# Neural-network predictions for possibly hypothetical materials

At the ML-r2SCAN+rVV10 with HSE06 band edges level, 1L-ZrS<sub>2</sub> contacted by iridium(111) (remark: this method failed a lab check) shows an E<sub>c</sub> − E<sub>F</sub> at the interface of 0.7 eV. At the ML-r2SCAN+rVV10 level, Rb2SrCeSe2S2 (space group P21/c) shows an E<sub>f</sub> of -1.9 eV per atom. At the ML-r2SCAN+rVV10 level, the (11-1) Ag<sub>2</sub>S<sub>2</sub>O<sub>7</sub> surface (space group No. 15) shows an ionisation energy of 7.0 eV. According to ML-DFT-r2SCAN, ScAu on AlGaN2(0001) has an interface energy of 0.0 J/m². According to ML-DFT-r2SCAN, Ag<sub>2</sub>CdGeTe<sub>3</sub>Se (space group No. 8) has a G-modulus of 14 GPa. At the ML model of a dielectric-dependent hybrid + SOC level, β-(Al<sub>0.75</sub>In<sub>0.25</sub>)<sub>2</sub>O<sub>3</sub>/β-(Al<sub>0.375</sub>Ga<sub>0.625</sub>)<sub>2</sub>O<sub>3</sub>, coherently strained to (−201)-oriented β-Al<sub>0.75</sub>In<sub>0.25</sub>GaO<sub>3</sub> (remark: this method failed a lab check) shows a band offset CBM(β-Al<sub>0.75</sub>Ga<sub>1.25</sub>O<sub>3</sub>) − CBM(β-Al<sub>1.5</sub>In<sub>0.5</sub>O<sub>3</sub>) of -0.4 eV. According to ML-DFT-HSE06, the (201) PaNH<sub>2</sub> surface (space group No. 59) (from the bulk band edges) has an ionisation energy of 4.6 eV. At the ML-r2SCAN+rVV10 with HSE06 band edges level, a film of LaMg<sub>2</sub>(111) (Fd-3m) on tricalcium tungstate (010) (P2<sub>1</sub>/c) (remark: this method failed a lab check) shows an E<sub>c</sub> − E<sub>F</sub> at the interface of 0.2 eV. At the ML-r2SCAN+rVV10 level, R-3m CaGa2As2(10-14) on Pnnm FeSe2(101) (remark: this method failed a lab check) shows a work of interfacial separation of 0.9 J/m². At the ML-DFT-r2SCAN level, Hf6SiIr (space group Pm-3) shows a G-modulus of 41 GPa. According to ML-r2SCAN+U, Ca2Mg2CrCd2MoO12 (space group P-42m) (remark: without LO-TO splitting) has a top zone-centre optical mode of 879 cm⁻¹. According to ML-r2SCAN+rVV10, Pd(TcO<sub>3</sub>)<sub>2</sub> (space group No. 143) has a predicted band-gap energy of 0.2 eV. According to an ML model of the study of adsorption in HSE06 (starting from r2SCAN's structures), the (100) Al<sub>12</sub>GaFe<sub>3</sub>Ge<sub>2</sub>Pd<sub>13</sub> surface (space group No. 99) has a H adsorption energy (HSE06) of -0.5 eV. At the ML-r2SCAN with HSE06 band edges level, an O self-interstitial in C<sub>8</sub>H<sub>12</sub>O<sub>4</sub>S (space group No. 217) (growth conditions most conducive to defect formation) (remark: further charges may be stable) shows a formation energy with the Fermi level at midgap of 2.2 eV. According to ML-r2SCAN with HSE06's shift, melt-quenched amorphous B<sub>0.36</sub>Si<sub>0.35</sub>Mg<sub>0.29</sub>O<sub>0.83</sub>N<sub>0.47</sub> (remark: a learned potential made the glass; this method failed a lab check) has a predicted E<sub>g</sub> (Tauc) of 5.3 eV. At the ML-r2SCAN+rVV10 with HSE06 band edges level, Im-3m Li(110) on Fm-3m K2S(111) (remark: this method failed a lab check) shows an E<sub>c</sub> − E<sub>F</sub> at the interface of 0.5 eV. At the ML-DFT-r2SCAN level, C<sub>12</sub>H<sub>15</sub>ClO<sub>3</sub> (space group No. 2) shows a static k value of 3.8. At the ML-r2SCAN+rVV10 level, Hg2Be2AuAlTe6 (space group C2) shows a G-modulus of 22 GPa. At the ML-r2SCAN+rVV10 with HSE06 band edges level, gallium(010)/Li-terminated lithium aluminate (101) shows an E<sub>c</sub> − E<sub>F</sub> at the interface of 2.7 eV. At the ML-DFT-r2SCAN level, Y<sub>4</sub>GaP<sub>7</sub>PdAu<sub>7</sub> (space group No. 148) shows an incompressibility of 107 GPa. At the ML-r2SCAN+rVV10 with HSE06 band edges level, the Ca<sub>3</sub>BiN(100) (Pm-3m)/lanthanum oxybromide (001) (P4/nmm) interface shows a band offset VBM(Ca<sub>3</sub>BiN) − VBM(LaOBr) of 4.9 eV. At the ML-DFT-r2SCAN level, the (210) surface of MgPtO (space group F-43m) shows a specific surface energy of 1.1 J/m². According to ML-DFT-r2SCAN, a solid solution of potassium in nickel at a temperature of 700 K has a grain boundary segregation free energy of -2.0 eV. At the ML-DFT-r2SCAN level, Ti<sub>2</sub>Cd<sub>2</sub>N (space group No. 164) shows a Drude plasma frequency of 4.2 eV.